Estimates, from a fitted model

# ML-estimated band gap [eV]; ML-estimated atomic volume [Å³/atom]
Cs5ClO6: 3.63 24.1
SeO (selenium monoxide): 3.07 18.76
BaTa4O11: 4.13 13.16
lithium rubidium ruthenium oxide (Li0.6Rb1.4RuO3): 0.77 16.09
Ag0.95Cu0.05AlTe2: 2.22 29.5
Na2Tm4In2SiS12: 2.77 21.8
Al-Ru-Rh compound Al2Ru0.99Rh0.01: 0.30 13.80
SSe2I2O11: 3.33 15.32